Machine-learning estimates, not calculations

[ML-estimated HSE06] α-Al2O3, S_O-Be_i pair: binding energy (positive if they attract) (Fermi level at mid-gap) = 0.35 eV
[ML-HSE06] zinc-blende GaP, nearest-neighbor pair of silicon at a gallium site and niobium in place of one gallium atom: E_B (neutral) = 0.57 eV
[estimated HSE06] hexagonal BN, substitutional Li on the B sublattice next to Sc in place of one B atom: binding energy with pair and constituents neutral = 1.66 eV
[ML-HSE06] alpha-quartz SiO2 (P3221), Sn_Si-V_O pair: binding energy (attraction positive) for Sn_Si(0) + v_O(+2) → Sn_Si–v_O(+2) = 1.24 eV
[ML-predicted HSE06] alpha-GaN, one Fe atom in an interstitial position with F on the N sublattice as its nearest neighbour: energy released by the reaction F_N(+2) + Fe_i(+1) → F_N–Fe_i(+3) = -1.05 eV
[estimated HSE06] diamond (C), nearest-neighbour pair of a single Bi atom replacing C and S substituting for C: energy gain upon Bi_C(+1) + S_C(+2) → Bi_C–S_C(+3) = -2.74 eV
[ML-HSE06] Hf0.5Zr0.5O2 in hafnia's polar orthorhombic form, with Hf and Zr in alternate (001) planes, first-neighbour pair formed by As on the O sublattice and one O atom in an interstitial position: binding energy in the neutral charge state = 2.31 eV
[ML-HSE06] InGaZnO4 (P2/m), single Na atom replacing Zn as a nearest neighbour of Si substituting for In, an ordered alloy: defect-pair binding energy for Na_Zn(0) + Si_In(+1) → Na_Zn–Si_In(+1) = 0.56 eV